Estimates, from a fitted model

Columns: ML-estimated Young's modulus [GPa]; ML-estimated bulk modulus [gigapascals]; ML-estimated characteristic Debye temperature [K]; ML-estimated thermal conductivity κ [W/(cm K)]
cubic NiSbPd (space group F-43m): 117 142 260 0.273
LuAl2Sn2 intermetallic: 81 67 250 0.337
KBi2B3O8: 67 46.3 310 0.0145
Nb4.11Co8.89: 292 226 460 0.169
Ta0.22Ti0.5076Nb0.24V0.0324O: 270 204 510 0.079
LuV2Sb: 134 104 280 0.053
ZrDy3B2: 95 75 270 0.137
gadolinium samarium scandium oxide Gd0.6Sm0.4ScO3: 221 172 510 0.0214
Hf5Sb3Se: 149 123 250 0.062
KYSiSe4: 33.8 24.6 200 0.0116
Mn2GaB2: 226 129 560 0.116
barium zirconium telluride BaZrTe3: 50 42.2 180 0.0053
lanthanum erbium germanide LaErGe: 91 60 240 0.0371
cubic Mn3Zr2C3N2 (space group Fm-3m): 306 191 570 0.124
Hf0.27H0.73N: 64 45.8 320 0.0400
Sc2Cu (space group I4/mcm): 69 73 310 0.129
Ag2Se0.86S0.14: 33.3 63 150 0.00252
Pt0.95Ru0.05 intermetallic: 169 286 230 0.451
Pt2FeAl3 (space group P4/mmm): 205 195 360 0.150
Sr3Mg3TeP2O14: 119 95 470 0.0146
zirconium tantalum carbide Zr0.56Ta0.44C: 488 271 650 0.342
AlSiMo: 301 175 590 0.135
iron rhodium phosphide Fe0.96Rh1.04P: 225 191 370 0.0494
H5C3.6Hf0.4SN3: 16.4 10.7 250 0.0238
ZrTiFe6WC6: 325 242 560 0.080
terbium zinc germanide TbZnGe: 129 80 320 0.117
cobalt oxide Co2O3: 295 236 620 0.172
tantalum nickel antimonide Ta5NiSb6: 159 128 270 0.064
SbC3: 89 55 320 0.306
Mn0.95Cr0.05Ge0.1667Au0.1667C0.3333: 184 136 390 0.0453
Ga0.89Ni0.11: 101 78 300 0.382
SrSe0.4O0.6: 94 65 310 0.0449